The following values are all machine-learning estimates of the named functional's results, rather than calculations or measurements. Some random noise has been added.

The short answer is that the ML-r2SCAN+rVV10 relaxed separation energy per unit area for Mo2N(001) covered first with C at a coverage of 1/2 ML and then with CuPd(110) (remark: this method has passed no lab check, and failed one on pairs that react) is 1.3 J m⁻².
The ML-DFT-HSE06 functional places the binding energy (cost of moving the two defects far apart, all species neutral) for 1L MoTe2 containing a single S atom replacing Mo and Nb substituting for Te as nearest neighbours at 2.8 eV.
The predicted binding energy (positive if they attract) (between neutral defects) for the (O_Te + P_Te) complex in cubic TeZn, using ML-DFT-HSE06, is 0.1 eV.
ML-DFT-r2SCAN best-site segregation energy (interface minus semiconductor interior) for the NbB/Ge(111) interface with one Ga atom in place of a host Ge atom (remark: an idealized interface): -0.6 eV.
The pair binding energy for neutral pair from neutral constituents (energy released on pairing) obtained with ML-DFT-HSE06 for vanadium on Ga's site next to interstitial W in zinc-blende GaAs (F-43m) is about 1.7 eV.
The ML-DFT-HSE06 binding energy (neutral pair from neutral constituents, energy released on pairing) for the $\mathrm{P_{W}}$–$\mathrm{B_{i}}$ center in 2H-WSe$_{2}$ is about 3.6 eV.
The predicted relaxed work of adhesion for Fe(110) bonded to Pd-terminated PdCoO2(0001) with P impurities at 1.2e15 cm⁻² in between (remark: this method has passed no lab check, and failed one on pairs that react), using ML-r2SCAN+rVV10, is 4.9 J m⁻².
